Machine-learning estimates, not calculations

Ag(110) (Fm-3m)/AlInP2(112) (P-4m2) [zincblende (110)] stack
functional: surrogate r2SCAN+rVV10
remark: this method failed a lab check: work of separation
work of separation: 1.3 J/m²

Pm-3m Ni3Ge(100) on P2/c ScNbO4(110)
functional: surrogate r2SCAN+rVV10
remark: this method failed a lab check: work of separation
work of separation: 1.6 J/m²

TiW(110) (Fd-3m) [bcc (110)]/CrSi2(10-10) (P6_222) stack
functional: surrogate r2SCAN+rVV10
remark: this method failed a lab check: work of separation
work of separation: 4.7 J/m²

Hf(0001) (P6_3/mmc)/V5Si3(110) (I4/mcm) stack
functional: surrogate r2SCAN+rVV10
work of separation: 4.3 J/m²

Na2S(111) (Fm-3m)/K2S(111) (Fm-3m) stack
functional: surrogate r2SCAN+rVV10
work of separation: 0.3 J/m²

TiAl(101) (P4/mmm)/Ti3Ge(101) (I-4) stack
functional: surrogate r2SCAN+rVV10
work of separation: 3.5 J/m²

CaSnF6(01-12) (R-3)/BiTaO4(010) (Pnna) stack
functional: surrogate r2SCAN+rVV10
work of separation: 0.2 J/m²

Fd-3m Pd13Te3(100) on Fm-3m PbS(100)
functional: surrogate r2SCAN+rVV10
remark: this method failed a lab check: work of separation
work of separation: 1.4 J/m²

TbTe(100) (Fm-3m)/BaAl2O4(0001) (P6_322) stack
functional: surrogate r2SCAN+rVV10
remark: this method failed a lab check: work of separation
work of separation: 1 J/m²

Co2B(101) (I4/mcm)/V5Si3(100) (I4/mcm) stack
functional: surrogate r2SCAN+rVV10
work of separation: 4.9 J/m²

Ru(0001) (P6_3/mmc)/RhSi(111) (P2_13) stack
functional: surrogate r2SCAN+rVV10
work of separation: 4 J/m²

Ti5Te4(110) (I4/m)/Tc(0001) (P6_3/mmc) stack
functional: surrogate r2SCAN+rVV10
work of separation: 2.4 J/m²